Surrogate-model predictions

At the ML-estimated HSE06 level, La at a site normally held by Hf directly beside the V_Hf defect in monoclinic HfO2 (remark: shallow levels aren't counted) shows a CBM-referenced depth of ε(0/-1) of 4.57 eV.

At the ML-HSE06 level, Ca at a site normally held by Al and Fe substituting for Al side by side in wurtzite AlN shows a binding energy (positive if they attract) (Ca_Al(+1) + Fe_Al(0) → Ca_Al–Fe_Al(+1)) of 0.44 eV.

At the estimated HSE06 level, Hf replacing a Ga atom next to a Be_i interstitial in hexagonal GaN shows a binding energy (positive if they attract) (Hf_Ga(+1) + Be_i(+2) + 2 e⁻ → Hf_Ga–Be_i(+1)) of -0.18 eV.

According to estimated r2SCAN, vacancy-mediated Ag diffusion in GaAs (space group F-43m) (zinc-blende, on Ga's site, paired with a vacancy of Ga, charge -5) has a migration barrier of 1.98 eV.

At the ML-predicted HSE06 level, the nearest-neighbour pair of one N atom in place of a host O atom and Si at a site normally held by Zr in HfZrO4 (space group Pc) (an ordered alloy) (remark: shallow levels aren't counted) shows a thermodynamic +2/+1 level above the valence band of 2.23 eV.

According to ML-predicted r2SCAN, the P_O–V_O complex in the +1 charge state in BeO (wurtzite) has a migration barrier of 2.95 eV.

At the surrogate HSE06 level, a nearest-neighbor pair of substitutional cadmium on the magnesium sublattice and beryllium at a magnesium site in B1 MgO (remark: shallow levels aren't counted) shows a transition level above valence band (+1/0) of 1.1 eV.

According to ML-HSE06, a complex of interstitial Cl and the C_i defect at nearest-neighbour separation in silicon has a binding energy (positive if they attract) (Fermi level at the valence band's top) of 1.27 eV.

At the estimated HSE06 level, the B_Si-Cr_i pair in alpha-quartz SiO2 (space group P3221) shows an energy released by the reaction B_Si(-1) + Cr_i(+2) → B_Si–Cr_i(+1) of 3.77 eV.

According to ML-estimated HSE06, B on Si's site next to Na on Si's site in β-Si3N4 (remark: shallow levels aren't counted) has a +1/0 charge-state transition energy above the VBM of 0.36 eV.

At the estimated r2SCAN level, diffusing Hf interstitials in charge state +3 in monoclinic ZrO2 shows an energy barrier for diffusion (excluding formation) of 2.37 eV.

According to ML-estimated HSE06, Sr replacing a Ga atom paired with interstitial Ga in β-Ga2O3 has a binding energy (positive if they attract) (Fermi level at the conduction band's bottom) of 0.74 eV.